Estimated by a model fitted to DFT

compound, system, method, binding energy of the pair in charge state -5 [eV]
hexagonal La2O3, Ge on La's site next to Nb on La's site, ML-estimated HSE06, 0.19